Approximate values: calculated results with some random noise added.

Applied to the Hᵢ–Ge_Si pair in 4H-silicon carbide, approximate HSE06 hybrid DFT gives the (+/-) defect level above the top of the valence band as about 1.2 eV.
Going by approximate HSE06 hybrid DFT, the (-/2-) defect level above the top of the valence band for the Na_Zn–N_O pair in B4 zinc(II) oxide (remark: at or just beyond a band edge in HSE06) should be 2.7 eV.
The approximate r2SCAN meta-GGA value of the binding energy of the complex for Se_P⁺ + V_In²⁻ → (Se_P–V_In)⁻ (positive = bound) for the V_In–Se_P pair in ZB indium(III) phosphide (remark: Se_P–v_In can rearrange into a lower defect; v_In can rearrange into a lower defect) is about 1.26 eV.
Q: What is the approximate HSE06 hybrid DFT (+/0) defect level below the bottom of the conduction band for the Hᵢ–Cᵢ pair in diamond (carbon)? A: 4.71 eV.
Next is vacancy-assisted diffusion of substitutional W on Co sites in hcp cobalt, where approximate r2SCAN meta-GGA puts the 3D migration barrier at about 0.98 eV.
With approximate HSE06 hybrid DFT, the binding energy of the complex for E_F = E_v + E_g/2 (positive = bound) for the V_Ge–Sb_Ge pair in argutite (germania) (remark: v_Ge can rearrange into a lower defect) is about 1.60 eV.
The approximate r²SCAN+rVV10 with HSE06 band edges functional places the valence band offset of the bottom layer with respect to the top layer for a bilayer with Mo₀.₇₅W₀.₂₅S₂ on top of ZrSSe (remark: this method failed a lab check: barrier for holes) at about -0.05 eV.
If approximate r2SCAN meta-GGA is used for Bi replacing Ge or Si at the interface between Si₀.₇₅Ge₀.₂₅ and the Si(001) substrate (1.69×10¹⁴ cm⁻²) (remark: the alloy is an ordered stand-in), the resulting substitutional impurity energy on the germanium site in the bulk region of Si₀.₇₅Ge₀.₂₅, referenced to the principal interface site is 0.03 eV.
Density functional theory with approximate r2SCAN meta-GGA puts the unrelaxed work of separation for ZrO₂ covered by crystalline HfZrN₂, interfacial oxygen 2 nm⁻² (remark: a learned potential made the glass) at 4.92 J/m2.
Approximate PBE0 puts the binding energy of the complex for Sc_Zr⁰ + Ta_Zr⁺ → (Sc_Zr–Ta_Zr)⁺ (positive = bound) for the Ta_Zr–Sc_Zr pair in monoclinic zirconium dioxide (P2₁/c) at about -0.68 eV.
As for vacancy-assisted diffusion of substitutional C on N sites in zinc blende boron nitride (neutral), the highest transition-state energy among solute hops with approximate r2SCAN meta-GGA comes out at about 6.23 eV.
If approximate r²SCAN+rVV10 with HSE06 band edges is used for MgO (100)/PbSe (100), the resulting conduction band offset of the film with respect to the substrate is about 4.45 eV.
Approximate HSE06 hybrid DFT puts the metastable (-/2-) defect level below the bottom of the conduction band for the Sn_C–Sn_C pair in cubic diamond (carbon) (remark: Sn_C–Sn_C(-2) may not be converged) at about 1.3 eV.
For Ga in place of Ge or Si at the interface of Si on Si0.75Ge0.25(001) (1.66×10¹⁴ per cm²) (remark: the alloy is an ordered stand-in), we find the approximate HSE06 hybrid DFT E(solute in Si) − E(solute in Si₀.₇₅Ge₀.₂₅) to be about 0.09 eV.
